CrTiSbO6 [C2/c]; ML-r2SCAN+U shifted to the HSE06 gap; estimated onset above band gap 0.19 eV
Ba2ZrTiS6 [Pc]; ML-r2SCAN+rVV10; electron mass (along c) 0.5 m_e